Values estimated by a neural network for real and hypothetical materials (not simulated directly):

ML-r²SCAN+U+rVV10 predicts that CaMn3VF16 (P42/mmc) has a stiffness matrix element C33 of 101 GPa. ML-r2SCAN meta-GGA gives tetragonal Tl-Th-Ga compound TlTh5Ga4 (P4/mmm) a stiffness matrix element C33 of 108 GPa. ML-r2SCAN meta-GGA gives tetragonal CaZn4Ge3 (calcium zinc germanide) (P4/mmm) a stiffness matrix element C33 of 119 GPa. ML-r2SCAN meta-GGA predicts that TiMnGe (P-62m) has a stiffness matrix element C33 of 163 GPa. ML-r2SCAN meta-GGA predicts that hexagonal Ba2Na6P3 (barium sodium phosphide) (P-62m) has a stiffness matrix element C33 of 46 GPa. ML-r2SCAN meta-GGA gives monoclinic Sc5PoS5 (C2/m) a stiffness matrix element C33 of 146 GPa. ML-r2SCAN meta-GGA predicts that trigonal CaGeIrO6 (P312) has a stiffness matrix element C33 of 124 GPa. ML-r2SCAN meta-GGA gives orthorhombic Ti-Zn-Pd-Sn compound TiZnPdSn (Pmm2) a stiffness matrix element C33 of 170 GPa.